According to ML-HSE, the (100) surface of potassium molybdenum oxide K2Mo2O7 (space group P2_1/c) (from the bulk band edges) has a VBM depth below vacuum of 6.41 eV.
According to ML-r2SCAN with HSE06 band edges, a diiridium phosphide contact to germanium (001) (remark: this method failed a lab check) has an n-type barrier height of 0.56 eV.
According to ML-r2SCAN+rVV10 with HSE06 band edges, zircon-type calcium chromate (110) with a monoclinic vanadium pentoxide (001) overlayer has a VBM of the film relative to the substrate of -1.42 eV.
At the ML-HSE level, S10H8Te2 (space group C2) shows a predicted electronic band gap of 2.63 eV.
At the ML-r2SCAN on a learned potential's paths level, Ta migration by the vacancy mechanism in BaGaTaO5 (space group C2/c) (charge: 2, path: the easiest) shows an activation energy for migration of 2.83 eV.
At the ML-r²SCAN level, neutral V_Cu in intermetallic Rh6Ir2Cu (space group C2/m) (Cu-rich) shows a formation energy E_f of 1.56 eV.
According to an ML model of the study of a defect (r2SCAN, against HSE06's band edges), Sc_Si in Si (space group Cmcm) (remark: further charges may be stable) has a formation energy of the defect with the Fermi level at mid-gap, under growth conditions that favour it of 3.09 eV.
At the ML-r²SCAN level, a neutral Cd vacancy in CdCuS4O12 (space group P21/c) (Cd-rich) shows a formation energy E_f of 5.11 eV.
At the ML-r2SCAN+U level, the potassium nickel oxide KNi4O8 (space group R-3m) (at 300 K) shows a lattice thermal conductivity κ_pure of isotopically pure material of 17.4 W/(m K).
At the ML-r²SCAN level, a rhodium silicide contact to β-Ga2O3 (-201) shows a γ_int of 0.63 J m-2.
According to ML-r2SCAN+rVV10, the (210) surface of K3SbS3 (space group P2_13) (from the bulk band edges) has a VBM depth below vacuum of 4.39 eV.
According to ML-r2SCAN+rVV10, ordered ZnSe0.5S0.5 (space group R-3m) has a shear modulus of 35.2 GPa.